All results below come from a machine-learned surrogate that estimates what the named method would give; none is a calculation or measurement. Some random noise has been added.

The entry for an extra Fe atom between lattice sites at an interface site in the Zn/Si(111) stack (remark: an idealized interface) records the estimated r2SCAN bulk-to-interface segregation energy as -1.84 eV.
As for monolayer MoS2 containing one Sc atom adsorbed on the sheet and an extra Ag atom on the monolayer as nearest neighbours, the neutral-state binding energy with estimated HSE06 comes out at 2.04 eV.
With the estimated r2SCAN+rVV10 functional, the work of separation after relaxation for Pd(001)/rutile-type RuO2(110) with F impurities at 9.2e14 cm⁻² between film and substrate (remark: this method has passed no lab check, and failed one on pairs that react) works out to 1.7 J/m².
The table lists the estimated r2SCAN+rVV10 relaxed work of adhesion for the Pt(111)/pseudobrookite-type Ta3N5(110) interface with a sheet density of 1.2e15 O atoms per cm² (remark: this method failed its lab check) as 1.2 J/m².
Our estimated r2SCAN+rVV10 estimate of the relaxed separation energy per unit area for the CuAu(101)-on-rock salt-type TaC(001) interface carrying Mn at 0.58 monolayer coverage (remark: this method has passed no lab check, and failed one on pairs that react) is about 3.3 J/m2.
Property: best-site segregation energy; system: a substitutional Sb atom at the interface that Ge(001) forms with Ga (remark: an idealized interface); estimated r2SCAN value: -1.11 eV.
Here the relaxed interfacial work of separation for Ag(111) on Sr2TiO4(001) (K2NiF4 structure) with Si at 3/4 monolayer coverage between them (remark: not checked against measurements) is given by estimated r2SCAN as about 1.0 J/m².
For Si (Fd-3m) with interstitial Cr sitting right next to Li occupying one Si site, the estimated HSE06 neutral binding energy (referenced to the two isolated neutral defects, positive if pairing is favoured) is 2.26 eV.
The estimated HSE06 value of the stepwise interstitial binding energy for Si containing the Cl_i defect attached to a cluster of four C substituted next to a vacancy (remark: all defects neutral) is about 3.7 eV.
For N at an interstitial site in the first coordination shell of one Ni atom in place of a host Ge atom in Ge (Fd-3m), we find the estimated HSE06 binding energy (neutral pair relative to its separate neutral parts, positive if bound) to be 1.2 eV.
With estimated r2SCAN, the relaxed work of separation for Au(111) bonded to rock salt-type HfN(110) with Cl impurities at 7.6e14 cm⁻² in between (remark: not checked against measurements) is 0.0 J/m2.
In the case of a single Al interstitial at an interface site in the ZrIr2 (relaxed from COD 1522490)/SiGe(001) stack (remark: an idealized interface), the dopant segregation energy from estimated r2SCAN is about -3.72 eV.
